Neither calculated nor measured, every value below is a machine-learned model's estimate of what the named method would find. Some random noise has been added.

[ML-predicted r2SCAN] The interfacial work of separation (both surfaces relaxed, impurity retained by the one that binds it more strongly) for the Au(111)/B-ended TiB2(0001) (aluminium diboride structure) boundary decorated with O impurities at 1.8e14 cm⁻² (remark: not checked against measurements) is about 1.52 J/m².
The ML-predicted r2SCAN prediction for the relaxed adhesion energy (work per area to split the interface, minimized over which surface keeps the impurity) of B-ended aluminium diboride-type HfB2(0001) coated with Sc(0001), with 3.4 O atoms per square nanometre at the boundary (remark: not checked against measurements) is about 6.5 J/m2.
Result for the 1NN complex of a single Mn atom replacing Ge with the C_Si substitutional defect in SiGe, ordered as zinc blende (the real alloy is random), ML-predicted HSE06 level, defect binding energy (pair and separate parts all uncharged, positive means bound): about 0.8 eV.
The ML-predicted HSE06 data give the neutral-pair binding energy for As substituting for Mo as a nearest neighbour of an extra Ta atom on the monolayer in monolayer MoSe2 as 3.86 eV.
Here the interfacial work of separation for the Pt3Sn(111)/V-ended aluminium diboride-type VB2(0001) junction incorporating 9.0e14 S atoms per square centimetre (remark: this method has passed no lab check, and failed one on pairs that react) is given by ML-predicted r2SCAN+rVV10 as 1.09 J/m2.
Estimated interfacial segregation energy for interstitial N sitting between the ScRu film and the Si(001) surface (remark: an idealized interface) (ML-predicted r2SCAN): -2.04 eV.
